{"compound": "La4Cr3SnGe3Mo", "space_group": "R3m", "method": "ML-HSE06", "predicted energy band gap [eV]": 0.00}
{"compound": "sodium copper zirconium oxide Na2Cu2ZrO4", "space_group": "P-1", "method": "ML-GW (G0W0 from HSE06)", "predicted energy band gap [eV]": 3.47}
{"compound": "BaScZr2N4", "space_group": "Imma", "method": "ML-HSE06", "predicted energy band gap [eV]": 0.00}
{"compound": "Dy3Ni3Bi4 intermetallic", "space_group": "I-43d", "method": "ML-HSEsol", "remark": "4f levels left out", "predicted energy band gap [eV]": 0.00}
{"compound": "Cs2USeO2", "space_group": "C2/m", "method": "ML-HSE06", "predicted energy band gap [eV]": 2.16}
{"compound": "CsK2TaSnCl4O4", "space_group": "P1", "method": "ML-HSE06", "predicted energy band gap [eV]": 4.92}
{"compound": "Ra2MnZrO6", "space_group": "Pnma", "method": "ML-HSE06", "predicted energy band gap [eV]": 3.06}
{"compound": "AlAgHg2Te3Se5", "space_group": "P2_1", "method": "ML-HSE06", "predicted energy band gap [eV]": 1.44}
{"compound": "NaLiGeWN4", "space_group": "I-4", "method": "ML-GW (G0W0 from r2SCAN)", "predicted energy band gap [eV]": 3.89}
{"compound": "Mg3Al9Ga6Sn2Os4", "space_group": "P21/m", "method": "ML-HSE06", "predicted energy band gap [eV]": 0.00}
{"compound": "Ca2Cu2GeTe4P2S4", "space_group": "R-3m", "method": "ML-HSE06", "predicted energy band gap [eV]": 1.03}
{"compound": "Sc7Nb21TeSe2O48", "space_group": "P-1", "method": "ML-HSE06", "predicted energy band gap [eV]": 1.07}